Machine-learning estimates, not calculations

Within surrogate r²SCAN+rVV10, I4/mmm TiAl3 (112) grown on Pm-3n Nb3Sn (110) is found to have an ideal work of separation (W_sep) of 4.06 J m-2.
Imma BaPbO3 (121) grown on Pm-3m Ca3SnO (110) was studied in surrogate r²SCAN+rVV10, where its ideal work of separation (W_sep) equals 2.47 J m-2.
P6/mmm YSi2 (10-11) grown on P-3m1 Pr2O2Se (0001) was studied in surrogate r²SCAN+rVV10 (remark: this method failed a lab check: work of separation), where its ideal work of separation (W_sep) equals 0.99 J m-2.
Within surrogate r²SCAN+rVV10, I4/mmm La2BiO2 (103) grown on Im-3m Nb (110) is found to have an ideal work of separation (W_sep) of 2.1 J m-2.
Within surrogate r²SCAN+rVV10, F-43m GaP (110) grown on Cmc2_1 Bi2SiO5 (110) is found to have an ideal work of separation (W_sep) of 1.31 J m-2.
I4/mmm Gd2BiO2 (101) grown on Pm-3m HoTl (110) was studied in surrogate r²SCAN+rVV10, where its ideal work of separation (W_sep) equals 1.63 J m-2.
Within surrogate r²SCAN+rVV10, P63/mmc AgAlO2(10-10) on R-3m CuGaO2(01-12) is found to have an ideal work of separation (W_sep) of 1.28 J m-2.
Within surrogate r²SCAN+rVV10, Im-3m W (111) grown on Fd-3m Ge (111) (remark: this method failed a lab check: work of separation) is found to have an ideal work of separation (W_sep) of 3.52 J m-2.
Within surrogate r²SCAN+rVV10, Pnnm PtGe2 (110) grown on P6_3/mcm Zr5Al3C (10-10) is found to have an ideal work of separation (W_sep) of 2.76 J m-2.
Cmcm Ta3N5 (001) grown on R-3m NaTmS2 (0001) was studied in surrogate r²SCAN+rVV10, where its ideal work of separation (W_sep) equals 1.08 J m-2.
R-3m PdCoO2 (01-15) grown on P2_1/c Bi2O3 (010) was studied in surrogate r²SCAN+rVV10 (remark: this method failed a lab check: work of separation), where its ideal work of separation (W_sep) equals 1.16 J m-2.
Within surrogate r²SCAN+rVV10, Pm-3m MgAu (110) grown on Fm-3m Au (111) is found to have an ideal work of separation (W_sep) of 2.2 J m-2.